{"formula": "ordered In0.5Ga0.5As", "sg": "P-4m2, No. 115", "case": "Al_Ga defect", "xc": "ML-DD-RSH-CAM", "remark": "further charges may be stable", "transition level below conduction band (+1/0) [eV]": 0.99}
{"formula": "Mg3BeS4", "sg": "P-43m", "case": "interstitial S", "xc": "ML-r²SCAN with HSE06 band edges", "remark": "further charges may be stable", "transition level below conduction band (+1/0) [eV]": 3.76}
{"formula": "Mg2NF", "sg": "I41/amd", "case": "Si on N's site", "xc": "ML-DD-RSH-CAM", "remark": "further charges may be stable", "transition level below conduction band (+1/0) [eV]": 2.18}
{"formula": "CaMg2N2", "sg": "P-3m1", "case": "Mg on N's site", "xc": "ML-HSE", "remark": "further charges may be stable", "transition level below conduction band (+1/0) [eV]": 0.75}
{"formula": "SiAs2", "sg": "P21/c", "case": "Se on As's site", "xc": "ML-HSE", "remark": "further charges may be stable", "transition level below conduction band (+1/0) [eV]": 0.46}
{"formula": "PbO", "sg": "P4/nmm, No. 129", "case": "Eu_Pb defect", "xc": "ML-r²SCAN+rVV10 with HSE06 band edges", "remark": "further charges may be stable", "transition level below conduction band (+1/0) [eV]": 0.86}
{"formula": "Ca3Mg2P10", "sg": "Pnma, No. 62", "case": "Ce_P defect", "xc": "ML-r²SCAN with HSE06 band edges", "remark": "further charges may be stable", "transition level below conduction band (+1/0) [eV]": 1.11}
{"formula": "SiO2", "sg": "P3_221, No. 154", "case": "N_O defect", "xc": "ML-r²SCAN with HSE06 band edges", "remark": "further charges may be stable", "transition level below conduction band (+1/0) [eV]": 6.47}
{"formula": "CaScV4Zn2AgS12", "sg": "I-42m, No. 121", "case": "Sc_Zn defect", "xc": "ML-HSE", "remark": "further charges may be stable", "transition level below conduction band (+1/0) [eV]": 0.37}
{"formula": "HfSiO4", "sg": "Cmcm, No. 63", "case": "Cl_O defect", "xc": "ML-HSE", "remark": "further charges may be stable", "transition level below conduction band (+1/0) [eV]": 1.33}
{"formula": "ScAl7P8", "sg": "Cm, No. 8", "case": "Al_i defect", "xc": "ML-HSE", "remark": "further charges may be stable", "transition level below conduction band (+1/0) [eV]": 0.06}
{"formula": "ordered Mg0.25Zn0.75S", "sg": "I-42m, No. 121", "case": "vanadium substituting for magnesium", "xc": "ML-HSE", "remark": "further charges may be stable", "transition level below conduction band (+1/0) [eV]": 1.62}
{"formula": "ordered SiSe0.0625S1.9375", "sg": "C2, No. 5", "case": "V_Se defect", "xc": "ML-HSE", "remark": "further charges may be stable", "transition level below conduction band (+1/0) [eV]": 2.81}
{"formula": "P2O3(SeO4)2", "sg": "C2/c, No. 15", "case": "P_i defect", "xc": "ML-HSE", "remark": "further charges may be stable", "transition level below conduction band (+1/0) [eV]": 1.75}
{"formula": "Au3NbTe4", "sg": "P-43m, No. 215", "case": "La_Au defect", "xc": "ML-r²SCAN+rVV10 with HSE06 band edges", "remark": "further charges may be stable", "transition level below conduction band (+1/0) [eV]": 0.74}
{"formula": "BaSnF6", "sg": "R-3", "case": "interstitial F", "xc": "ML-HSE", "remark": "further charges may be stable", "transition level below conduction band (+1/0) [eV]": 6.48}
{"formula": "Ba5Ga6O14", "sg": "Cmc2_1, No. 36", "case": "V_Ga defect", "xc": "ML-r²SCAN with HSE06 band edges", "remark": "further charges may be stable", "transition level below conduction band (+1/0) [eV]": 3.46}
{"formula": "ScPSe3S", "sg": "P-1, No. 2", "case": "Ni_Sc defect", "xc": "ML-r²SCAN+rVV10 with HSE06 band edges", "remark": "further charges may be stable", "transition level below conduction band (+1/0) [eV]": 1.71}
{"formula": "Zn2In4SiGeP8", "sg": "P63mc", "case": "P vacancy", "xc": "ML-DD-RSH-CAM", "remark": "further charges may be stable", "transition level below conduction band (+1/0) [eV]": 0.79}
{"formula": "Li5AlO4", "sg": "Pbca, No. 61", "case": "C_O defect", "xc": "ML-r²SCAN with HSE06 band edges", "remark": "further charges may be stable", "transition level below conduction band (+1/0) [eV]": 4.14}
{"formula": "BaGeO3", "sg": "Pm-3m, No. 221", "case": "N_O defect", "xc": "ML-HSE", "remark": "further charges may be stable", "transition level below conduction band (+1/0) [eV]": 0.87}
{"formula": "K4Mg3I10", "sg": "Cmce, No. 64", "case": "V_I defect", "xc": "ML-DD-RSH-CAM", "remark": "further charges may be stable", "transition level below conduction band (+1/0) [eV]": 1.77}
{"formula": "C16H6F8Pb2", "sg": "C2/m", "case": "S on F's site", "xc": "ML-DD-RSH-CAM", "remark": "further charges may be stable", "transition level below conduction band (+1/0) [eV]": 3.55}
{"formula": "BeZnSi2P4", "sg": "I-4", "case": "Cr on Zn's site", "xc": "ML-HSE", "remark": "further charges may be stable", "transition level below conduction band (+1/0) [eV]": 1.42}